InMoPdSc2 (P4/mmm, No. 123) by ML-DFT-r2SCAN => ε_2 at 2 eV excluding the intraband (Drude) term 20.1
AgAl4Sc7 (I4_1/acd, No. 142) by ML-DFT-r2SCAN => ε_2 at 2 eV excluding the intraband (Drude) term 17.1
Au8Ni3Sr3 (Immm, No. 71) by ML-DFT-r2SCAN => ε_2 at 2 eV excluding the intraband (Drude) term 15.4
Zr8Sc3Zn9Ga6Mo2 (P-3) by ML-DFT-r2SCAN => ε_2 at 2 eV excluding the intraband (Drude) term 23.5